Machine-learning estimates, not calculations

formula & theory & remark & interface separation energy [J/m²] \\
\hline
tetragonal Ga$_{2}$Te$_{5}$(100) on rhombohedral NaYS$_{2}$(0001) & ML-r²SCAN+rVV10 & - & 0.4 \\
Cmce Ga(111) on I-42d AgGaTe2(110) & ML-r²SCAN+rVV10 & this method failed a lab check: work of separation & 0.84 \\
hexagonal Ti(10-11) on rhombohedral InSe(0001) & ML-r²SCAN+rVV10 & this method failed a lab check: work of separation & 2.39 \\
orthorhombic Ba$_{2}$PdF$_{6}$(100) on orthorhombic In$_{4}$Te$_{3}$(010) & ML-r²SCAN+rVV10 & - & 0.45 \\